Formula & Symmetry & Theory & Second-order elastic constant C$_{12}$ [GPa] \\
\hline
Ag2PtS3 & Cc & ML-r2SCAN & 63 \\
WRuIr & Imm2 & ML-r2SCAN & 240 \\
Ta$_{2}$ScAl$_{3}$ & R-3m & ML-r2SCAN & 74 \\
Na2TaVF12 & P-1 & ML-r2SCAN & 16 \\
tetragonal LaTaIn7Ni9 & P4/mmm, no. 123 & ML-r2SCAN & 91 \\
La$_{2}$Co$_{3}$Ni & R-3m & ML-r2SCAN & 77 \\
Ca$_{2}$CrN$_{2}$ & C2/m & ML-r2SCAN & 47 \\
NH4MnBP2O8(OH) & P21/c & ML-r²SCAN+U & 35 \\
MnIr$_{2}$Ga$_{4}$ & R-3m & ML-r2SCAN & 134 \\
Ba$_{2}$YAlSe$_{5}$ & Cmc2$_{1}$ & ML-r²SCAN+rVV10 & 25 \\
Ca$_{5}$Ga$_{2}$ & C2/c & ML-r2SCAN & 18 \\
BaPt$_{4}$Ni$_{2}$Cu & R-3m & ML-r2SCAN & 120 \\
Ti$_{3}$ScO & I4/mcm & ML-r2SCAN & 91 \\
Ti$_{2}$CuGa & Fm-3m & ML-r2SCAN & 123 \\
Ca$_{3}$In$_{12}$Ga$_{6}$Pd$_{2}$Pt & P4/mmm & ML-r2SCAN & 43 \\
Cr6GaGe & Pm-3 & ML-r2SCAN & 18 \\
CuInGe$_{2}$P$_{4}$ & P-3m1 & ML-r²SCAN+rVV10 & 57 \\
ScTi$_{3}$C$_{2}$Se$_{2}$ & R-3m & ML-r2SCAN & 79 \\
InCu$_{7}$As$_{2}$Pd$_{2}$ & P2/m & ML-r2SCAN & 103 \\
SrPdPt2In4 & R-3m & ML-r2SCAN & 75 \\
Mg$_{3}$Mn$_{5}$Cu$_{2}$Sn$_{5}$ & R32 & ML-r2SCAN & 39 \\
SrAu3In4 & P4/mmm & ML-r2SCAN & 48 \\
TiV$_{8}$ & C2/m & ML-r2SCAN & 102 \\
Zr3In2Li & I4/mmm & ML-r2SCAN & 65 \\
Mg$_{3}$ZnV$_{8}$Se$_{16}$ & R3m & ML-r2SCAN & 54 \\
BiTiZn$_{3}$ & Pnma & ML-r²SCAN+rVV10 & 56 \\
Ag5Pt4Ga4 & I4/m & ML-r2SCAN & 119 \\
cubic potassium hexafluoroantimonate & - & ML-r2SCAN & 13 \\
SrLa$_{2}$Ni$_{6}$AsP$_{5}$ & P1 & ML-r2SCAN & 59 \\
Pd2PtIn & Pmmn & ML-r2SCAN & 142 \\
Mg$_{10}$In$_{5}$Sn$_{6}$Bi$_{9}$ & P4$_{2}$/mcm & ML-r2SCAN & 35 \\
Y2Ti4V4Ni3Ir3O24 & Im-3 & ML-r2SCAN & 152 \\